Surrogate-model predictions

formula, symmetry, case, theory, result
hexagonal GaN, -, Y–Li complex (Y_Ga–Li_i), ML-predicted HSE06, "E_bind (Y_Ga^× + Li_i^• ⇌ (Y_Ga–Li_i)^•, positive if bound) 0.11 eV"
diamond cubic Si, Fd-3m, Ru on Si's site next to interstitial Li, ML-estimated HSE06, "E_bind (Fermi energy at the conduction band edge, positive if bound) 0.8 eV"
baddeleyite-type HfO2, -, S–Be complex (S_O–Be_i), surrogate HSE06, "E_bind (S_O^•••• + Be_i^•• ⇌ (S_O–Be_i)^••••••, positive if bound) -1.35 eV"
ordered Hf0.5Zr0.5O2, Pc, "La–Zn complex (La_Zr–Zn_Hf), chemically ordered alloy", estimated HSE06, "E_bind (La_Zr^× + Zn_Hf^× ⇌ (La_Zr–Zn_Hf)^×, positive if bound) 1.23 eV"
α-Al2O3, R-3c, As–Mg complex (As_O–Mg_Al), surrogate HSE06, "E_bind (As_O^× + Mg_Al′ ⇌ (As_O–Mg_Al)′, positive if bound) 0 eV"
beta-Ga2O3, C2/m, As on O's site next to Sn on Ga's site, ML-predicted HSE06, "E_bind (As_O′ + Sn_Ga^• ⇌ (As_O–Sn_Ga)^×, positive if bound) 0.6 eV"
4H-SiC, P63mc, Al–Sc complex (Al_C–Sc_Si), ML-predicted HSE06, "E_bind (Al_C^• + Sc_Si^× ⇌ (Al_C–Sc_Si)^•, positive if bound) 1.53 eV"
BN, F-43m, S–Na complex (S_N–Na_i), ML-predicted HSE06, "E_bind (S_N^• + Na_i^× + e⁻ ⇌ (S_N–Na_i)^×, positive if bound) 0.72 eV"
CuAu-I ordered InGaAs2, P-4m2, "Mg on In's site next to Sn on In's site, an ordered alloy", ML-HSE06, "E_bind (neutral pair from neutral constituents, positive if bound) 0.87 eV"
wurtzite ZnO, -, complex formed by an Ag-on-Zn substitution and a vanadium interstitial, estimated HSE06, "E_bind (Fermi energy at the valence band edge, positive if bound) 0.77 eV"
C-type Sc2O3, -, Al–In complex (Al_Sc–In_Sc), ML-HSE06, "E_bind (Al_Sc^× + In_Sc′′ ⇌ (Al_Sc–In_Sc)′′, positive if bound) 0.36 eV"
zinc-blende Si0.5Ge0.5, -, "Sn–vacancy complex (Sn_Ge–V_Si), chemically ordered alloy", ML-estimated HSE06, "E_bind (Sn_Ge^× + V_Si′′ ⇌ (Sn_Ge–V_Si)′′, positive if bound) 0.75 eV"
beta-Si3N4, P63/m, Hf on Si's site next to Zr on Si's site, ML-predicted HSE06, "E_bind (neutral pair from neutral constituents, positive if bound) 0.03 eV"
InGaZnO4, P2/m, "La–Re complex (La_In–Re_Zn), chemically ordered alloy", ML-estimated HSE06, "E_bind (La_In^× + Re_Zn^• ⇌ (La_In–Re_Zn)^•, positive if bound) 0.13 eV"
zinc-blende ZnTe, -, Sr–vacancy complex (Sr_Zn–V_Zn), ML-predicted HSE06, "E_bind (Sr_Zn^× + V_Zn′′ ⇌ (Sr_Zn–V_Zn)′′, positive if bound) 0.31 eV"
rutile TiO2, P42/mnm, Ga on Ti's site next to interstitial Cl, ML-HSE06, "E_bind (neutral pair from neutral constituents, positive if bound) 2.11 eV"
monoclinic ZrO2, P21/c, Be–I complex (Be_Zr–I_O), surrogate HSE06, "E_bind (Be_Zr^• + I_O^•• ⇌ (Be_Zr–I_O)^•••, positive if bound) 3.07 eV"
cubic Y2O3, "Ia-3, No. 206", Mn-on-Y substitution adjacent to a vacant Y site, ML-predicted HSE06, "E_bind (neutral pair from neutral constituents, positive if bound) 1.13 eV"
2H-WSe2, P63/mmc, As on W's site next to a vacancy of W, surrogate HSE06, "E_bind (Fermi energy at mid-gap, positive if bound) 0.23 eV"